| Crystal | Symmetry | System | Functional | Remark | Result |
|---|---|---|---|---|---|
| AsMgO₄Ta₂ | C2/c | - | ML-HSE06 | - | predicted electronic band gap 0.00 eV |
| ordered Cs₀.₅K₀.₅SH | I4/m | - | ML-r²SCAN | - | ion-clamped dielectric constant (r²SCAN) 2.96 |
| interface of InGaAs (In content 50%) with In₀.₅₆₂₅Al₀.₄₃₇₅As₀.₉₃₇₅P₀.₀₆₂₅, pseudomorphic on InP(001) | - | - | ML-HSE06 + spin-orbit coupling | this method failed a lab check | conduction-band edge of In₀.₅₆₂₅Al₀.₄₃₇₅As₀.₉₃₇₅P₀.₀₆₂₅ above that of In₀.₅Ga₀.₅As 0.44 eV |
| amorphous Al68S32 oxynitride with 17% N | - | - | ML-r²SCAN | a learned potential made the glass | ΔEf -2.54 eV per atom |
| Ta4GaRu3 | Pmmm | - | ML-r²SCAN | - | predicted electronic band gap 0.00 eV |
| Cu₃Au(111)/fluorite-structured NiSi₂(111) | - | - | ML-r²SCAN+rVV10 | this method failed a lab check | ideal work of separation 2.55 J/m2 |
| As₃SbSe₆ | P2₁/m | N(Se) | ML-r²SCAN+rVV10 with HSE06 band edges | further charges may be stable | acceptor level (0/1-) above Ev 0.00 eV |
| P2/c ScNbO₄(010)/P4₁2₁2 TeO₂(110) heterointerface | - | - | ML-r²SCAN+rVV10 with HSE06 band edges | - | valence-band edge of ScNbO₄ above that of TeO₂ -1.11 eV |
| InLa(110) surface | Cmcm | - | ML-r²SCAN | - | work function φ 2.50 eV |
| BeTe(001)/LaGa₂ interface | - | - | ML-r²SCAN with HSE06 band edges | this method failed a lab check | Schottky barrier height for electrons 1.42 eV |
| amorphous Mo74Nb21Ta5 oxide | - | - | ML-r²SCAN | a learned potential made the glass | static dielectric constant 15.5 |
| Fe₃O₁₃Sc₅Zn₂ | P1̄ | - | ML-HSE06 | - | high-frequency dielectric constant 4.42 |
| La₂O₇Si₂ | Pnma | - | ML-HSE06 | - | predicted electronic band gap 6.72 eV |
| Sb₂Sn₅Te | Cm | - | ML-r²SCAN | - | room-temperature resistivity 32.7 micro-ohm cm |
| Mg3Ni7B2 | R-3m | - | ML-r²SCAN | - | unscreened plasma frequency 2.93 eV |
| AsSScSe₃ | C2/m | - | ML-r²SCAN+rVV10 | without LO-TO splitting | top zone-centre optical mode 381 1/cm |